At the ML-r²SCAN level, a neutral N vacancy in CrMnGaN (P-3m1) (N-rich) shows a formation enthalpy of 1.85 eV.
According to ML-r2SCAN+rVV10, a neutral vacant copper site in CaLaCuTeSe2 (Cmcm, no. 63) (Cu-rich) has a formation enthalpy of 0.42 eV.
According to ML-r²SCAN, a neutral vacant strontium site in calcium ferrite-type strontium samarium oxide (Sr-rich) has a formation enthalpy of 8.34 eV.
According to ML-r²SCAN, a neutral vacant iron site in Mg12Zn6FeB2 (P-6, no. 174) (Fe-rich) has a formation enthalpy of 0.36 eV.